ML estimates for possibly hypothetical materials:

Formula; Symmetry; Method; Resistivity times mean free path along worst axis [×10⁻¹⁶ Ω m²]
Ti2Nb2Al3CoCu2Pt2; Pm, monoclinic; ML-r2SCAN; 62
Ca9MgZrZn3Ni29; Cmcm; ML-r2SCAN; 27.9